Estimated by a model fitted to DFT

Crystal & Symmetry & Case & Method & Result \\
\hline
HfO$_2$ & #29 & $\mathrm{C_{O}}$-$\mathrm{Se_{O}}$ & ML-estimated HSE06 & binding energy (positive if they attract) (C_O(+4) + Se_O(0) → C_O–Se_O(+4)) 1.16 eV \\
3C-SiC & F-43m & O on Si's site next to interstitial Cu & ML-predicted HSE06 & binding energy (positive if they attract) (Fermi level at mid-gap) 1.29 eV \\